- rhombohedral Pt6Co9Al8Ta6Hf (space group R-3), (10-10) surface: ML-r²SCAN surface energy 2.47 J/m2
- amorphous Ta19.4Zn8.2Si5.3O67.2: ML-r²SCAN (remark: a learned potential made the glass) ε(0) 14.4